Crystal; Space group; Method; Onset of direct absorption at 10 per μm [eV]
trigonal BiLaO₂S; P3m1, no. 156; ML-r2SCAN shifted to the HSE06 gap; 3.94
Bi3In5S12; Ia-3d; ML-r2SCAN shifted to the HSE06 gap + spin-orbit coupling; 2.41